{"compound": "Sc2Al3V4C4", "space_group": "Pmna", "method": "ML-r²SCAN", "vibrational Helmholtz free energy at 298 K [meV/atom]": 48}
{"compound": "PrNd3O6", "space_group": "C2/c", "method": "ML-r²SCAN", "vibrational Helmholtz free energy at 298 K [meV/atom]": 17}
{"compound": "Ba4Mo2Se3SO4", "space_group": "C2", "method": "ML-r²SCAN", "vibrational Helmholtz free energy at 298 K [meV/atom]": -15}
{"compound": "Ru3Si7", "space_group": "Im-3m", "method": "ML-r²SCAN", "vibrational Helmholtz free energy at 298 K [meV/atom]": 18}
{"compound": "Ba4CoCu3F16", "space_group": "R32", "method": "ML-r2SCAN+U", "vibrational Helmholtz free energy at 298 K [meV/atom]": -3}
{"compound": "Sr6Zn2O", "space_group": "P21/c", "method": "ML-r²SCAN", "vibrational Helmholtz free energy at 298 K [meV/atom]": -62}
{"compound": "Pt20Al3B6", "space_group": "Fm-3m", "method": "ML-r²SCAN", "vibrational Helmholtz free energy at 298 K [meV/atom]": -20}
{"compound": "Cr2Ge3C", "space_group": "Pbcn", "method": "ML-r²SCAN", "vibrational Helmholtz free energy at 298 K [meV/atom]": 12}
{"compound": "SSe", "space_group": "C2/m", "method": "ML-r2SCAN+rVV10", "vibrational Helmholtz free energy at 298 K [meV/atom]": -28}
{"compound": "RbAcS2", "space_group": "R-3m", "method": "ML-r2SCAN+rVV10", "vibrational Helmholtz free energy at 298 K [meV/atom]": -41}
{"compound": "LiLa2GeO6", "space_group": "Cc", "method": "ML-r²SCAN", "vibrational Helmholtz free energy at 298 K [meV/atom]": 27}
{"compound": "Ca5Y2ZrNb2Sb2O20", "space_group": "P-1", "method": "ML-r²SCAN", "vibrational Helmholtz free energy at 298 K [meV/atom]": 38}
{"compound": "Y3Bi", "space_group": "Immm", "method": "ML-r2SCAN+rVV10", "vibrational Helmholtz free energy at 298 K [meV/atom]": -60}
{"compound": "PdPtTe3", "space_group": "R-3m", "method": "ML-r²SCAN", "vibrational Helmholtz free energy at 298 K [meV/atom]": -45}
{"compound": "TlBiGe2Te6", "space_group": "R3", "method": "ML-r2SCAN+rVV10", "vibrational Helmholtz free energy at 298 K [meV/atom]": -71}
{"compound": "CSiTe", "space_group": "Pm", "method": "ML-r2SCAN+rVV10", "vibrational Helmholtz free energy at 298 K [meV/atom]": 36}
{"compound": "CdBiO4", "space_group": "P2/c", "method": "ML-r²SCAN", "vibrational Helmholtz free energy at 298 K [meV/atom]": 20}
{"compound": "GaLa", "space_group": "P21/c", "method": "ML-r²SCAN", "vibrational Helmholtz free energy at 298 K [meV/atom]": -57}
{"compound": "Nb3Cr9Pt5W", "space_group": "I-4m2", "method": "ML-r²SCAN", "vibrational Helmholtz free energy at 298 K [meV/atom]": -18}
{"compound": "YF3", "space_group": "Cmcm", "method": "ML-r²SCAN", "vibrational Helmholtz free energy at 298 K [meV/atom]": 21}
{"compound": "GdYTi2O7", "space_group": "P21", "method": "ML-r²SCAN", "vibrational Helmholtz free energy at 298 K [meV/atom]": 39}
{"compound": "RbLa6CBr12", "space_group": "R-3", "method": "ML-r2SCAN+rVV10", "vibrational Helmholtz free energy at 298 K [meV/atom]": -60}
{"compound": "NpOF", "space_group": "Imma", "method": "ML-r2SCAN+U", "vibrational Helmholtz free energy at 298 K [meV/atom]": 4}
{"compound": "MgBe2N2", "space_group": "P-3m1", "method": "ML-r²SCAN", "vibrational Helmholtz free energy at 298 K [meV/atom]": 96}
{"compound": "Li3CuF7", "space_group": "Cm", "method": "ML-r²SCAN", "vibrational Helmholtz free energy at 298 K [meV/atom]": 29}
{"compound": "Sr3Te2W19S37", "space_group": "R-3", "method": "ML-r2SCAN+rVV10", "vibrational Helmholtz free energy at 298 K [meV/atom]": 3}
{"compound": "Y(SiN2)F", "space_group": "Cmcm", "method": "ML-r²SCAN", "vibrational Helmholtz free energy at 298 K [meV/atom]": 59}
{"compound": "Gd3S3ClO", "space_group": "Cmc21", "method": "ML-r²SCAN", "vibrational Helmholtz free energy at 298 K [meV/atom]": -14}
{"compound": "AgPd2Te2", "space_group": "Ibam", "method": "ML-r²SCAN", "vibrational Helmholtz free energy at 298 K [meV/atom]": -65}
{"compound": "MgPt(BO3)2", "space_group": "R-3", "method": "ML-r²SCAN", "vibrational Helmholtz free energy at 298 K [meV/atom]": 91}
{"compound": "Ba3HfF10", "space_group": "Cmcm", "method": "ML-r²SCAN", "vibrational Helmholtz free energy at 298 K [meV/atom]": -2}
{"compound": "CsGaH3", "space_group": "R-3m", "method": "ML-r²SCAN", "vibrational Helmholtz free energy at 298 K [meV/atom]": 75}